ML-r²SCAN+rVV10 with HSE06 band edges gives Mo(110) bonded to NaCl(110) (rock salt structure) a Schottky barrier height for electrons of 1.84 eV. ML-r²SCAN+rVV10 with HSE06 band edges predicts that Au(111) bonded to LaInO$_{3}$(010) (orthorhombic perovskite structure) has a Schottky barrier height for electrons of 2.62 eV. ML-r²SCAN+rVV10 with HSE06 band edges predicts that CuZn(110) bonded to YAlO$_{3}$(010) (orthorhombic perovskite structure) has a Schottky barrier height for electrons of 3.85 eV. ML-r²SCAN+rVV10 with HSE06 band edges predicts that Co(0001) bonded to Li$_{2}$O(110) (antifluorite structure) has a Schottky barrier height for electrons of 3.47 eV. ML-r²SCAN+rVV10 with HSE06 band edges predicts that NiAl(110) bonded to TiO$_{2}$(101) (rutile structure) has a Schottky barrier height for electrons of 0.39 eV. ML-r²SCAN+rVV10 with HSE06 band edges gives Bi(0001) on KCl(110) (rock salt structure) a Schottky barrier height for electrons of 3.19 eV. ML-r²SCAN+rVV10 with HSE06 band edges gives Al(111) on ZrSiO4(100) (zircon structure) a Schottky barrier height for electrons of 1.45 eV. ML-r²SCAN+rVV10 with HSE06 band edges gives Cr(110) on NaCl(110) (rock salt structure) a Schottky barrier height for electrons of 1.68 eV.